According to ML-r2SCAN+rVV10, Im-3m Cr(111) on Pm-3n Nb3Ge(111) (remark: this method failed a lab check) has a work of separation per unit area of 4.65 J/m2.
At the ML-DFT (r2SCAN) level, the Mg-In-Sn compound MgIn2Sn (space group No. 123) shows a bulk modulus B0 of 45.8 GPa.